These calculated values have been blurred a little, so none is exact

crystal, space group, case, theory, remark, result
m-HfO2, -, interstitial Li atom complexed with a N atom occupying an O lattice site, approximate DFT-HSE06, N_O–Li_i(+5) may not be converged, (3+/5+) CTL below the CBM 4.44 eV
rhombohedral LaAlO3, R-3c, N on O's site next to N on O's site, approximate DFT-HSE06, -, "association energy (N_O[0] + N_O[3+] ⇌ (N_O-N_O)[3+], energy cost of separating the pair) 3.77 eV"
c-Si, -, interstitial Cr atom complexed with In on a lattice site, approximate DFT-HSE06, -, "association energy (In_Si[0] + Cr_i[+] ⇌ (In_Si-Cr_i)[+], energy cost of separating the pair) 0.97 eV"